Rough figures, taken from calculations and perturbed at random

- monoclinic hafnia in P21/c, Cu_i–S_O pair: approximate DFT-HSE06 (remark: a level of S_O–Cu_i may be missing) transition level above valence band (+2/+1) 1.71 eV
- beta-Si3N4 in P63/m, B on Si's site next to B on Si's site: approximate DFT-HSE06 (remark: the host may rearrange around B_Si–B_Si(+1); the host may rearrange around B_Si–B_Si(0)) transition level above valence band (+1/0) -0.31 eV
- 4H-SiC in P63mc, As on Si's site next to C on Si's site: approximate DFT-HSE06 (remark: at or just beyond a band edge in HSE06) transition level above valence band (+1/-1) 2.91 eV
- α-Al2O3 in R-3c, Ge on Al's site next to Zr on Al's site: approximate DFT-HSE06 transition level above valence band (0/-1) 6.84 eV